Source of all values: a machine-learned model estimating the named method's output, not calculations or measurements. Some random noise has been added.

For the binding energy for neutral pair from neutral constituents (energy cost of separating the pair) of the yttrium–zirconium complex (Y_Si–Zr_Si) in zinc-blende GeSi (F4̄3m, cubic, modeled as an ordered alloy), ML-estimated DFT-HSE06 yields 1.7 eV.
For a vacancy of Si next to Co on Hf's site in HfSiO4 (I41/amd), ML-estimated DFT-HSE06 gives the binding energy (energy released on pairing) for neutral defects as 0.2 eV.
Evaluating the minimum segregation energy (interface minus semiconductor interior, at the most favourable site) for the C_Si substitutional defect at the interface between HfIr3 and Si(111) (remark: an idealized interface) with ML-estimated DFT-r2SCAN gives about -0.9 eV.
Turning to Br on C's site next to interstitial B in 3C-SiC (F-43m), the ML-estimated DFT-HSE06 binding energy (positive if they attract) (between neutral defects) amounts to -0.2 eV.
The ML-estimated DFT-HSE06 number for the total cluster binding energy of a dopant-vacancy complex of composition SB2V in Ge (remark: all defects neutral) is 2.2 eV.
What does ML-estimated r2SCAN+rVV10 give for the relaxed adhesion energy (work per area to split the interface, minimized over which surface keeps the impurity) of an interface holding 4.7 atoms of Ti per square nanometre between Au(111) and VC(001) (remark: this method has passed no lab check, and failed one on pairs that react)? 2.38 J/m^2.
The ML-estimated DFT-HSE06 prediction for the binding energy (positive if they attract) (between neutral defects) of a defect pair of phosphorus replacing yttrium and tantalum replacing yttrium in cubic yttria (Ia-3, No. 206) is 1.3 eV.
For a pair made of Sc at the Si position and Mg at the Si position in zinc blende SiGe (F$\bar{4}$3m, ordered alloy structure), the ML-estimated DFT-HSE06 association energy (neutral defects, positive = bound) is about 0.4 eV.
Using ML-estimated DFT-HSE06, we find that the pairing energy (isolated neutral defects minus neutral pair, positive if bound) for an extra Au atom on the monolayer with one N atom in place of a host Se atom as its nearest neighbour in single-layer MoSe2 is about 1.60 eV.
The ML-estimated DFT-r2SCAN value of the interfacial segregation energy (energy at the preferred interface site, taking the semiconductor interior as zero) for Cr at an interstitial site at the junction of V3Si and Ge(110) (remark: an idealized interface) is -3.0 eV.
The ML-estimated DFT-r2SCAN result for the work of separation after relaxation of the In(101)/4H-type SiC(11-20) stack with Al at 12.1 atoms per nm² between the layers (remark: not checked against measurements) is 1.04 J/m^2.
Q: What is the ML-estimated DFT-r2SCAN relaxed separation work for Ir(111) in contact with Ni2B(101) across an interface containing 8.4e14 atoms/cm² of S (remark: not checked against measurements)? A: 1.1 J/m^2.
Q: What is the ML-estimated r2SCAN+rVV10 relaxed work of separation (impurity left on the energetically preferred surface) for an overlayer of Sn(100) on MoB(110) with O impurities at 2.7e14 cm⁻² at the buried interface (remark: this method has passed no lab check, and failed one on pairs that react)? A: 1.3 J/m^2.
